Calculated results with some random noise added

Within approximate HSE06, O on F's site next to Y on Ca's site in CaF2 (space group Fm-3m) is found to have a binding energy (positive if they attract) (O_F(0) + Y_Ca(+1) → O_F–Y_Ca(+1)) of 0.4 eV.

The Mg-on-Si substitution next to Sc at a site normally held by Si in 4H-SiC was studied in approximate HSE06, where its ε(-2/-3) − E_V equals 2.14 eV.

Within approximate HSE06, Zn occupying one Ga site immediately neighbouring an interstitial H atom in beta-Ga2O3 is found to have a charge-neutral pair binding energy of 4 eV.

Within approximate HSE06, the 0 state of vacancy-assisted Se on As sites (with V_As) in zinc-blende BAs (remark: In r2SCAN the search met a form with two or more host atoms on other elements' sites, 4.9 eV under the path's top; The r2SCAN search in 64 sites also met a path whose top is at only about 6.1 eV; The program warned of unstable_filling at the lowest form or on the highest hop, so an electronic state may not be the lowest; At the highest saddle the closed shell isn't the lowest electronic state) is found to have a migration energy (in all three dimensions) of 6.36 eV.

Within approximate HSE06, Mg on the Hf site paired with N at an O site in monoclinic HfO2 is found to have an association energy for Mg_Hf(-2) + N_O(+2) → Mg_Hf–N_O(0) of 1.71 eV.

Within approximate HSE06, the interstitial W atom [+3] in GaN (space group P63mc) (wurtzite, unpaired electrons: 1) is found to have a long-range migration barrier (within the (0 0 1) plane) of 1.55 eV.

The nearest-neighbour pair of the F-on-O substitution and the Ge_Al substitutional defect in α-Al2O3 was studied in approximate HSE06 (remark: some electrons of F_O–Ge_Al(-3) may be the host's own), where its energy gain upon F_O(-1) + Ge_Al(-2) → F_O–Ge_Al(-3) equals 2.3 eV.

F on O's site next to Si on Hf's site in HfZrO4 (space group Pc) (an ordered alloy) was studied in approximate HSE06, where its binding energy with pair and constituents neutral equals 1.3 eV.

Within approximate HSE06, the 1NN complex of substitutional C on the Si site with one Te atom in place of a host Si atom in diamond cubic Si (space group Fd-3m) is found to have a neutral complex dissociation energy of 1.19 eV.

Si on N's site next to Ti on Si's site in β-Si3N4 was studied in approximate HSE06 (remark: some electrons of Si_N–Ti_Si(-3) may be the host's own), where its binding energy (positive if they attract) (Si_N(-1) + Ti_Si(-2) → Si_N–Ti_Si(-3)) equals -0.22 eV.

Zn in interstitial configuration carrying total charge 0 in zinc-blende GaSb was studied in approximate HSE06 (remark: At the lowest form or the saddle a carrier is only weakly bound, and spreads over much of the supercell), where its activation energy for migration (in all three dimensions) equals 1.4 eV.

A N vacancy beside F replacing an O atom in sinoite (Si2N2O) was studied in approximate HSE06 (remark: F_O–v_N(+4) may not be converged; F_O–v_N can rearrange into a lower defect; at or just beyond a band edge in HSE06), where its energy of the +4/+2 transition above the valence band top equals 0.07 eV.

Within approximate HSE06, a complex of fluorine in place of one oxygen atom and an indium atom occupying a zinc site in wurtzite ZnO is found to have a transition level below conduction band (+2/0) of 0.17 eV.

Within approximate HSE06, Y substituting for La as a nearest neighbour of Zr on the La sublattice in A-La2O3 is found to have a binding energy for E_F pinned at mid-gap of 0.14 eV.

A single Mo vacancy adjacent to Nb occupying one Mo site in molybdenite (MoS2) (space group P63/mmc) was studied in approximate HSE06, where its (-1/-2) level measured from the valence band maximum equals 0.44 eV.

Within approximate r2SCAN, H atom at an interstitial site, q = -1 in ZrO2 (space group P21/c) (monoclinic) is found to have an activation energy for migration (within the (1 0 0) plane) of 1.37 eV.

Within approximate HSE06, the Be_B substitutional defect adjacent to a single C atom replacing N in bulk hexagonal BN is found to have a binding energy (positive if they attract) (Be_B(-1) + C_N(-1) → Be_B–C_N(-2)) of -2.07 eV.

The H interstitial in Mo (bcc) was studied in approximate r2SCAN, where its kinetic barrier to long-range diffusion (in all three dimensions) equals 0.1 eV.

A V_Ga vacancy paired with a vacant oxygen site in crystalline InGaZnO4, with Ga and Zn ordered in rows was studied in approximate HSE06 (remark: v_Ga can rearrange into a lower defect), where its pair binding energy for a Fermi level at the conduction band's bottom equals 2.14 eV.

Within approximate r2SCAN, In_int in charge state +1 in WS2 (bulk 2H) (remark: r2SCAN's barrier changed by -0.28 eV from the smaller supercell to the larger, so it may not be converged in the cell's size) is found to have an energy barrier for diffusion (excluding formation) (within the (0 0 1) plane) of 1.6 eV.

Within approximate HSE06, a vacant O site and a single O vacancy side by side in bixbyite In2O3 is found to have a depth of the +4/+2 level below the CBM of 1.66 eV.

The Ag_Cd-Na_Cd pair in zinc-blende CdTe was studied in approximate HSE06, where its energy of the 0/-2 transition above the valence band top equals 0.8 eV.

The first-neighbour pair formed by N occupying one As site and Sn at a site normally held by Ga in zinc-blende GaAs was studied in approximate HSE06, where its binding energy (positive if they attract) (N_As(0) + Sn_Ga(+1) + 2 e⁻ → N_As–Sn_Ga(-1)) equals 0.55 eV.

F on O's site next to Sc on Mg's site in B1 MgO was studied in approximate HSE06, where its complex binding energy, F_O(+1) + Sc_Mg(0) + e⁻ → F_O–Sc_Mg(0) equals -0.22 eV.

Within approximate HSE06, a complex of the Si-on-Y substitution and a single Ca atom replacing Y at nearest-neighbour separation in cubic Y2O3 (space group Ia-3) is found to have a pair binding energy (Ca_Y(-1) + Si_Y(+1) → Ca_Y–Si_Y(0)) of 0.69 eV.

Br_i in charge state +1 in Sc2O3 (space group Ia-3) (bixbyite) was studied in approximate r2SCAN, where its migration energy (in all three dimensions) equals 1.35 eV.

Within approximate HSE06, the Ti_Hf-H_i complex in HfSiO4 (space group I41/amd) is found to have a binding energy for Ti_Hf(0) + H_i(+1) → Ti_Hf–H_i(+1) of 0.18 eV.

Within approximate HSE06, S on the P site beside O replacing a P atom in zinc-blende GaP (remark: the host may rearrange around O_P–S_P(0)) is found to have a transition level for +2/0 relative to the VBM of 0.9 eV.

Ge on Si's site next to interstitial O in α-quartz SiO2 was studied in approximate HSE06, where its binding energy (positive if they attract) (Ge_Si(0) + O_i(-2) → Ge_Si–O_i(-2)) equals 0.77 eV.

Within approximate HSE06, the Al_Ti-N_O pair in anatase TiO2 is found to have a binding energy associated with Al_Ti(-1) + N_O(-1) → Al_Ti–N_O(-2) of -0.35 eV.

Interstitial H beside substitutional C on the N sublattice in wurtzite AlN (space group P63mc) was studied in approximate HSE06, where its binding energy evaluated at the conduction band's bottom equals -0.71 eV.

Within approximate r2SCAN, the +3 state of Au interstitial in SnO2 (space group P42/mnm) (rutile) is found to have an activation energy for migration (along [0 0 1]) of 0.96 eV.